Neural-network predictions for materials that may not exist (not calculations)

crystal, space group, theory, result
BiYO3, "R3c, #161", ML-DFT (r2SCAN), mean linear thermal expansion at 300 K 6.0 ppm/K
DyNaF4, "Pnma, #62", "ML-r2SCAN, quasi-harmonic to first order", mean linear thermal expansion at 300 K by r2SCAN 21.0 10⁻⁶/K
Co2GeBa, P-6m2, "ML-r2SCAN, quasi-harmonic to first order", mean linear thermal expansion at 300 K by r2SCAN 13.5 10⁻⁶/K
SmTiCu3B2Ir3, "Amm2, #38", "ML-r2SCAN, quasi-harmonic to first order", mean linear thermal expansion at 300 K by r2SCAN 8.5 10⁻⁶/K
C12H19BiN2O4S, "Pc, #7", "ML-r2SCAN, quasi-harmonic to first order", mean linear thermal expansion at 300 K by r2SCAN 23.4 10⁻⁶/K
Pb3Pt7Pd3Bi4In, "P4/m, #83", "ML-r2SCAN, quasi-harmonic to first order", mean linear thermal expansion at 300 K by r2SCAN 13.4 10⁻⁶/K
NaBaAs, P-62m, "ML-r2SCAN+rVV10, quasi-harmonic to first order", mean linear thermal expansion at 300 K by r2SCAN 17.8 10⁻⁶/K
S4O9, "R-3, #148", "ML-r2SCAN+rVV10, quasi-harmonic to first order", mean linear thermal expansion at 300 K by r2SCAN 28.1 10⁻⁶/K
HfY2O5, "Pnma, #62", ML-DFT (r2SCAN), mean linear thermal expansion at 300 K 7.4 ppm/K
In2GeS3O2, "P312, #149", ML-DFT (r2SCAN), mean linear thermal expansion at 300 K 8.6 ppm/K
CuNi2Co2, "R3m, #160", "ML-r2SCAN, quasi-harmonic to first order", mean linear thermal expansion at 300 K by r2SCAN 12.5 10⁻⁶/K
GdPdP2, P4/nmm, "ML-r2SCAN, quasi-harmonic to first order", mean linear thermal expansion at 300 K by r2SCAN 13.1 10⁻⁶/K